Surrogate-model predictions

Compound & Functional & Remark & Work of separation [J/m²] \\
\hline
I-42d SiO2(100) on Pna21 CdP2(100) & ML-predicted r2SCAN+rVV10 & - & 1.27 \\
hexagonal Ti$_{5}$Si$_{3}$(10-10) covered by B$_{27}$-TiB(001) & ML-predicted r2SCAN+rVV10 & - & 4.72 \\
cubic SnTe(110) covered by monoclinic Cu$_{2}$GeSe$_{3}$(010) & ML-predicted r2SCAN+rVV10 & - & 0.42 \\
interface between Cr(110) and MgB-terminated MgB$_{2}$(10−14) (aluminium diboride type) & ML-predicted r2SCAN+rVV10 & this method has passed no lab check, and failed one on pairs that react & 3.18 \\
monoclinic Ni$_{3}$Sn$_{4}$(100) covered by orthorhombic PtSi(101) & ML-predicted r2SCAN+rVV10 & - & 2.98 \\
interface between Ag(001) and Ta$_{2}$O$_{5}$(110) (B-type pentoxide type) & ML-predicted r2SCAN+rVV10 & this method failed a lab check: a work of adhesion's change between two substrates & 0.82 \\
cubic LaRu$_{2}$(111) covered by cubic Cu$_{3}$Au(111) & ML-predicted r2SCAN+rVV10 & - & 2.63 \\
hexagonal BeO(10-10) covered by TiSi$_{2}$(021) [Cmcm] & ML-predicted r2SCAN+rVV10 & this method failed a lab check: work of separation & 0.52 \\
orthorhombic MgTi$_{2}$O$_{5}$(001) covered by orthorhombic FeAl$_{6}$(001) & ML-predicted r2SCAN+rVV10 & this method failed a lab check: work of separation & 1.41 \\
L10 MnPt(001) covered by orthorhombic YGe(001) & ML-predicted r2SCAN+rVV10 & - & 2.68 \\
Fm-3m Al(100) on Pnma SrH2(011) & ML-predicted r2SCAN+rVV10 & this method failed a lab check: work of separation & 0.85 \\
tetragonal HgI$_{2}$(001) covered by cubic ThN(111) & ML-predicted r2SCAN+rVV10 & this method failed a lab check: work of separation & 2.21 \\
hexagonal Re(10-11) covered by tetragonal Pd$_{4}$Se(100) & ML-predicted r2SCAN+rVV10 & - & 5.14 \\
tetragonal Bi$_{2}$O$_{2}$Se(103) covered by α-Ga(001) & ML-predicted r2SCAN+rVV10 & this method failed a lab check: work of separation & 0.84 \\
monoclinic Pt$_{5}$Se$_{4}$(001) covered by trigonal SiTe$_{2}$(0001) & ML-predicted r2SCAN+rVV10 & - & 0.63 \\
Pm-3m Ni3Si(110) on I4/mmm In(001) & ML-predicted r2SCAN+rVV10 & - & 3.13 \\
P4/mmm FePt(001) on Fm-3m LaS(100) & ML-predicted r2SCAN+rVV10 & - & 1.89 \\
interface between NiAl(110) and Zr-terminated Zr$_{2}$SnC(0001) (211 MAX type) & ML-predicted r2SCAN+rVV10 & this method has passed no lab check, and failed one on pairs that react & 3.89 \\
spinel ZnAl$_{2}$S$_{4}$(100) covered by cubic ZrB$_{12}$(100) & ML-predicted r2SCAN+rVV10 & this method failed a lab check: work of separation & 1.49 \\
P21/c Pd7Se2(100) on P4/mmm CoPt(101) & ML-predicted r2SCAN+rVV10 & - & 2.67 \\
tetragonal Hf$_{2}$Si(001) covered by C15 NdPt$_{2}$(111) & ML-predicted r2SCAN+rVV10 & - & 3.69 \\
TiSi$_{2}$(010) [Cmcm] covered by AlB2-type ThNi$_{2}$(10-11) & ML-predicted r2SCAN+rVV10 & - & 3.7 \\
zinc-blende AlSb(100) covered by tetragonal CdZnTe$_{2}$(112) [zincblende (110)] & ML-predicted r2SCAN+rVV10 & - & 0.81 \\
P63/mmc MoS2(0001) on P-3m1 SnS2(0001) & ML-predicted r2SCAN+rVV10 & - & 0.27 \\
Fm-3m PtSn2(111) on I4/mmm ZrAl3(001) & ML-predicted r2SCAN+rVV10 & - & 1.69 \\
orthorhombic Pd$_{3}$B(010) covered by hexagonal TiSe(10-10) & ML-predicted r2SCAN+rVV10 & - & 1.93 \\
cubic GaAs(110) covered by tetragonal FePt(001) & ML-predicted r2SCAN+rVV10 & this method failed a lab check: work of separation & 2.87 \\
cubic Bi$_{4}$Si$_{3}$O$_{12}$(110) covered by L12 Ni$_{3}$Si(110) & ML-predicted r2SCAN+rVV10 & this method failed a lab check: work of separation & 1.49 \\
body-centered tetragonal In(001) covered by cubic LaPb$_{3}$(110) & ML-predicted r2SCAN+rVV10 & - & 1.29 \\
cubic TiN(100) covered by fcc Pb(110) & ML-predicted r2SCAN+rVV10 & - & 0.79 \\
orthorhombic LaRh(010) covered by L12 Ni$_{3}$Si(110) & ML-predicted r2SCAN+rVV10 & - & 2.93 \\
cubic CsF(100) covered by hexagonal Hf(10-11) & ML-predicted r2SCAN+rVV10 & this method failed a lab check: work of separation & 1.02 \\